These calculated values have been blurred a little, so none is exact.

For Cd on In's site next to Zn on In's site in zinc-blende InP (F-43m) (remark: the host may rearrange around Cd_In–Zn_In(0); Cd_In–Zn_In(-1) may not be converged), the acceptor level (0/1−) above E<sub>v</sub> at the approximate hybrid DFT (HSE06) level of theory is 0.20 eV.
In approximate r²SCAN+rVV10 with HSE06 band edges, the conduction band offset ΔE<sub>c</sub> (positive if lower in ZnPS<sub>3</sub>) associated with the tungsten disulfide/ZnPS<sub>3</sub> vdW heterojunction is about -0.62 eV.
The table lists the approximate r²SCAN+rVV10 with HSE06 band edges valence band offset ΔE<sub>v</sub> (positive if lower in In<sub>2</sub>Se<sub>3</sub>-tet) for the In2Se3-tet/Mo<sub>x</sub>W<sub>1−x</sub>Te<sub>2</sub> (x = 0.5) vdW heterojunction (remark: this method failed a lab check: barrier for holes) as about 0.32 eV.
Approximate hybrid DFT (HSE06) | the complex formed by an Al dopant on a Zn site and a Sn dopant on a Zn site (Al<sub>Zn</sub>–Sn<sub>Zn</sub>) in wurtzite ZnO (P6<sub>3</sub>mc) | E<sub>bind</sub> (> 0 is attractive) for neutral pair from neutral constituents | about 0.13 eV
For reference, the approximate DFT (r2SCAN) peak energy of the highest guest-atom jump for vacancy-assisted diffusion of substitutional Pt on Co sites in hcp Co (P6<sub>3</sub>/mmc) is 1.56 eV.
The approximate DFT (r2SCAN) data give the migration barrier along [1 0 1] for W migration by the interstitial mechanism in ZrO2 (P21/c, monoclinic, charge +2) as about 2.7 eV.
The value we adopt for the approximate LDA (Quantum ESPRESSO, on a learned potential's structure, mesh ang: 45) per-defect segregation energy of Rh Σ11(113) GB + H_i (site 1) + H_i (site 2) is about -0.19 eV.
What does approximate HSE06 + SOC give for the valence band offset ΔE<sub>v</sub> (positive if lower in Cd<sub>0.125</sub>Mg<sub>0.875</sub>Te) of the Hg<sub>x</sub>Cd<sub>1−x</sub>Te (x = 0.625)–Cd<sub>x</sub>Mg<sub>1−x</sub>Te (x = 0.125) heterointerface (substrate: CdTe(001))? 0.79 eV.
What does approximate PBE0 give for the transition level (3−/4−) below E<sub>c</sub> of the complex formed by Si on the N site and a vacancy on the N sublattice (Si<sub>N</sub>–V<sub>N</sub>) in beta-Si<sub>3</sub>N<sub>4</sub> (remark: Si_N–v_N(-4) may not be converged; at or just beyond a band edge in HSE06)? 0.69 eV.
Checked the approximate hybrid DFT (HSE06) E<sub>bind</sub> (> 0 is attractive) for neutral pair from neutral constituents for the complex formed by a Sn dopant on an In site and Zn on the Ga site (Sn<sub>In</sub>–Zn<sub>Ga</sub>) in InGaZnO<sub>4</sub> (P2/m, an ordered alloy) and got 2.7 eV.
